ML-RPBE predicts that Zr6Pb3C4(0001) (P-6m2) has an E_ad of H using RPBE of 0.25 eV.

ML-DFT (r2SCAN) predicts that neutral V_Li in LiGeTaO5 (C2/c) (Li-rich conditions) has a defect formation energy of 5.71 eV.

ML-hybrid DFT (HSE06) gives Sc2P3N7(100) (P-421m) (from the bulk band edges) an ionization potential of 6.42 eV.

ML-DFT (r2SCAN) gives BaNi3Ga4 (P4/mmm) a plasma energy of 4.89 eV.

ML-DFT (r2SCAN) gives amorphous SiO2/HfO2 with an oxide layer of 75% Ba and 25% Hg (remark: a learned potential made the glass; this method failed a lab check; the HfO2 is largely crystalline) a Vth change of -1.318 V.

ML-DFT (r2SCAN) predicts that CuTi(VO4)2 (P1) has an estimated band gap of 0.99 eV.

ML-DFT (r2SCAN) predicts that AlGeP (P3m1) has an effective mass (holes) of 0.42 m0.

ML-DFT (r2SCAN) gives crystalline Ir3Zn on amorphous Al2O3 with 4.5 O/nm² between them (remark: a learned potential made the glass; this method failed a lab check) an effective workfunction Φ_eff of 5.77 eV.

ML-HSE06 + spin-orbit coupling predicts that a CdTe0.6875Se0.3125/CdTe0.6875S0.3125 heterostructure on MgS0.3125Se0.6875(001) (remark: this method failed a lab check) has a CBM of CdS0.3125Te0.6875 relative to CdSe0.3125Te0.6875 of -0.04 eV.

ML-DFT (r2SCAN) predicts that FeNi (P21/c) (remark: without LO-TO splitting) has a highest Γ-point phonon frequency of 286 cm-1.

an ML model of a dielectric-dependent hybrid + spin-orbit coupling gives β-Al0.75In0.25GaO3/β-Al1.5Ga0.5O3 on β-Al0.75Ga1.25O3(001) (remark: this method failed a lab check) a VBM of β-Al0.75In0.25GaO3 relative to β-Al1.5Ga0.5O3 of 0.31 eV.

ML-DFT (r2SCAN) gives Pd20Sb7 (R-3) an electron-phonon resistivity at 300 K of 48 uOhm cm.